Machine-learning estimates, not calculations

With ML-HSE06, we obtain for Ca on Zr's site next to Mg on Zr's site in HfZrO4 (space group Pc) (an ordered alloy) (remark: shallow levels aren't counted) a transition level above valence band (0/-2) of 1.31 eV.

With ML-predicted HSE06, we obtain for the hafnium-carbon pair (Hf(Zr)–C(Zr)) in monoclinic O2Zr (remark: shallow levels aren't counted) a transition level above valence band (-2/-4) of 4.77 eV.

With ML-estimated HSE06, we obtain for As on Si's site next to Au on C's site in 4H-SiC (space group P63mc) (remark: shallow levels aren't counted) a transition level above valence band (+1/0) of 0.98 eV.

Calculations on the vacancy-yttrium pair (Va(Ga)–Y(Ga)) in wurtzite GaN with ML-estimated HSE06 (remark: shallow levels aren't counted) yield a transition level above valence band (+1/0) of 0.62 eV.